ML estimates:

When a GeF2(011)/SrF2(110) junction, lattice match 3 is calculated with ML-r²SCAN+rVV10 with HSE06 band edges, the valence band lineup (GeF2 measured from SrF2) is 2.76 eV. When a cubic CdS(100)/Ba2ZnAs2(110) junction is calculated with ML-r²SCAN+rVV10 with HSE06 band edges, the valence band lineup (CdS measured from Ba2ZnAs2) is -1.68 eV. We ran ML-r²SCAN+rVV10 with HSE06 band edges on R-3m Ba2NF(10-14) on F-43m GaP(100) and found that its valence band lineup (Ba2NF measured from GaP) is -0.24 eV. When a Xe(100)/rhombohedral GeTe(11-20) junction is calculated with ML-r²SCAN+rVV10 with HSE06 band edges, the valence band lineup (Xe measured from GeTe) is -3.41 eV. When a GdTaO4(001)/ScPO4(100) junction is calculated with ML-r²SCAN+rVV10 with HSE06 band edges (remark: 4f levels left out), the valence band lineup (GdTaO4 measured from ScPO4) is 0.30 eV. We ran ML-r²SCAN+rVV10 with HSE06 band edges on Pnma YF3(101) on Fm-3m MgSe(100) and found that its valence band lineup (YF3 measured from MgSe) is -5.99 eV. We ran ML-r²SCAN+rVV10 with HSE06 band edges on a GdNbO4(010)/MoSe2(0001) junction (remark: 4f levels left out) and found that its valence band lineup (GdNbO4 measured from MoSe2) is -2.88 eV. We ran ML-r²SCAN+rVV10 with HSE06 band edges on a Ba3As2O8(0001)/cubic CuI(110) junction and found that its valence band lineup (Ba3As2O8 measured from CuI) is -0.67 eV.